Learned estimates of DFT results for materials that may not exist:

[ML-r2SCAN] fcc Al, gold dissolved at low concentration: enthalpy of solution from the pure element = -0.47 eV
[ML-r2SCAN] amorphous SiO₂/HfO₂ with a mixed-oxide dipole layer (75% Ti, 25% Ac) (remark: a learned potential made the glass; this method failed a lab check; the HfO2 is largely crystalline): ΔVt = -0.238 V
[ML-r2SCAN+rVV10 with HSE06 band edges] rhombohedral bismuth(011̄2)/cubic rubidium oxide (111) (remark: this method failed a lab check): ΦBn = 2.06 eV
[ML-r2SCAN+rVV10] TmGaS₃ (Cmc2₁): κL (avg., isotopically pure, 300 K, r2SCAN-BTE) = 6.6 W/mK
[ML-r2SCAN+rVV10] 1L tin monoxide/iridium oxide (110): energy per unit area to separate the interface into unrelaxed slabs = 2.11 J/m²
[ML-r2SCAN] Li₂MnIr (P4/mmm): compression modulus = 77 GPa
[ML-r2SCAN with HSE06 band edges] CuGaO₂ (Cc), Cu interstitial, under the most favorable growth conditions for the defect (remark: further charges may be stable): defect formation enthalpy with the Fermi energy at midgap = 1.64 eV
[ML-r2SCAN] Ni-C-B glass (17 at.% C and 17 at.% B, balance Ni) (remark: a learned potential made the glass): formation energy = 0.06 eV atom⁻¹
[ML-PBEsol+U] MgSe₂O₄ (Fd3̄m) (remark: without LO-TO splitting): highest Γ-point phonon frequency = 768 1/cm
[ML-r2SCAN] amorphous silicon phosphorus potassium oxide (P/(Si+P+K) = 0.35, K/(Si+P+K) = 0.04) (remark: a learned potential made the glass): zero-frequency dielectric constant = 4.35
[ML-r2SCAN] Zr (P6/mmm), titanium dissolved at low concentration: enthalpy of solution from the pure element = 0.26 eV
[ML-r2SCAN] amorphous ITZO (In:Sn:Zn = 77:17:6) (remark: a learned potential made the glass): zero-frequency dielectric constant = 15.9
[ML-r2SCAN+rVV10] SnF₄ (I4/mmm), (001) surface: ionisation energy = 10.27 eV
[ML-r2SCAN+rVV10] ordered In₀.₇₅Ga₀.₂₅As (P4̄3m), neutral In vacancy, In-rich: E_form = 3.60 eV
[ML-r2SCAN+rVV10] amorphous titanium aluminum oxide (Ti₀.₈₆Al₀.₁₄O₁.₉₃) (remark: a learned potential made the glass): ρ = 3.84 g/cm^3
[ML-HSE06] CaAl₄O₇ (C2/c): high-frequency dielectric constant ε∞ = 2.60
[ML-r2SCAN] SrBaCeO₄ (P2/m): me* = 35 m_0
[ML-r2SCAN] ScIr₂ on an InGaP₂(110) substrate: interface energy = 0.12 J/m²
[ML-r2SCAN] RbBF₄ (P2₁/m) (remark: without LO-TO splitting): highest Γ-point phonon frequency = 1124 1/cm
[ML-HSE06] CaSb₂F₁₂ (P4̄), Ge-on-Sb substitution (remark: further charges may be stable): (0/-1) CTL above the VBM = 2.60 eV
[ML-r2SCAN] interface between largely disordered CaBe and zirconia (remark: a learned potential made the glass): work per unit area to separate the interface without relaxation = 3.79 J/m²
[ML-HSE06 + SOC] In0.625Ga0.375As0.875Sb0.125/InP on InP(001) (remark: this method failed a lab check): conduction band lineup (InP measured from In₀.₆₂₅Ga₀.₃₇₅As₀.₈₇₅Sb₀.₁₂₅) = 0.37 eV
[ML-r2SCAN+rVV10] Cs₃La₂SbSe₆ (C2/m): hole effective mass = 2.54 m_0